Approximate values from a learned model.

| formula | space group | case | functional | remark | result |
|---|---|---|---|---|---|
| interface of Al0.75In0.25N with MgO (substrate: GaN(0001)) | - | - | ML-HSE06 + spin-orbit coupling | this method failed a lab check | VBM of In0.25Al0.75N relative to MgO 0.60 eV |
| interface of In0.1875Al0.125Ga0.6875As with Ga0.5625In0.4375As (substrate: In0.8125Al0.1875P(001)) | - | - | ML-HSE06 + spin-orbit coupling | this method failed a lab check | VBM of In0.1875Al0.125Ga0.6875As relative to In0.4375Ga0.5625As -0.05 eV |
| W5Co6Si | P-4m2 | - | ML-DFT (r2SCAN) | - | predicted VBM–CBM gap 0.00 eV |
| TiTaW6 | P4/mmm | - | ML-DFT (r2SCAN) | - | predicted VBM–CBM gap 0.00 eV |
| Ag2HfO3 | P6322 | - | ML-DFT (r2SCAN) | - | optical dielectric constant 5.35 |
| GaAs0.875P0.125/Si0.90625Ge0.09375 on Si0.75Ge0.25(001) | - | - | ML-HSE06 + spin-orbit coupling | this method failed a lab check | CBM of Si0.90625Ge0.09375 relative to GaAs0.875P0.125 -0.48 eV |
| CrScBeS4 | Imma | - | ML-hybrid DFT (HSE06) | - | predicted VBM–CBM gap 1.80 eV |
| BAl2Sb3 | Cc | native aluminum interstitial (Al(i)), growth conditions giving the lowest defect formation energy | ML-r2SCAN+rVV10 with HSE06 band edges | further charges may be stable | formation energy for E_F in the middle of the band gap 3.18 eV |
| ScCdKTe3(010) slab | Cmcm | - | ML-r2SCAN+rVV10 | - | VBM depth below vacuum 3.15 eV |
| amorphous Al0.71Ta0.23Si0.06O1.76 | - | - | ML-DFT (r2SCAN) | a learned potential made the glass | predicted E_g (with band tails) 3.92 eV |
| ZnCaSe2 | P3m1 | calcium vacancy defect (VCa) | ML-DD-RSH-CAM | further charges may be stable | acceptor ionization energy (0/-) 0.96 eV |
| KGd2Ru8Si4As4 | P4/mmm | - | ML-DFT (r2SCAN) | - | predicted VBM–CBM gap 0.00 eV |
| Al(100)/monolayer PdSe2 contact | - | - | ML-r2SCAN+rVV10 | - | work of adhesion W_adh for rigid separation 3.68 J/m2 |
| Ag2Al2SeS3 | C2 | Mg on Al's site | ML-DD-RSH-CAM | further charges may be stable | acceptor ionization energy (0/-) 0.50 eV |
| Ni3Fe(001) slab | Pmmm | - | ML-DFT (r2SCAN) | - | work function φ 4.67 eV |
| AlCr3Ta2 | R-3m | - | ML-DFT (r2SCAN) | without LO-TO splitting | highest-frequency Γ mode without LO–TO splitting 441 cm⁻¹ |
| Al2Mn3Si4(001) slab | C2 | - | ML-DFT (r2SCAN) | - | work function φ 4.21 eV |
| AsPtSe | P213 | (110) surface | ML-r2SCAN+rVV10 | - | surface energy γ 0.85 J/m2 |
| CuSi(001) slab | Immm | - | ML-BEEF-vdW, on RPBE's structures | - | energy of adsorption E_ad of hydrogen at the BEEF-vdW level 0.21 eV |
| RbAs4O10 | C2/m | - | ML-DFT (r2SCAN) | - | shear modulus of elasticity 41.1 GPa |
| β-Al0.5In0.5GaO3/β-AlGaO3 on β-Al0.5Ga1.5O3(001) | - | - | an ML model of a dielectric-dependent hybrid + spin-orbit coupling | this method failed a lab check | CBM of β-AlGaO3 relative to β-Al0.5In0.5GaO3 1.02 eV |
| Co3Zn7Sc2Zr6 | Pnnn | - | ML-DFT (r2SCAN) | - | plasma energy 2.12 eV |
| Ru4As3 | Pnma | (011) surface | ML-DFT (r2SCAN) | - | work function φ 4.81 eV |
| amorphous Nb84Hf11Ge5 oxide | - | - | ML-r2SCAN with HSE06's shift | a learned potential made the glass; this method failed a lab check | predicted E_Tauc 4.20 eV |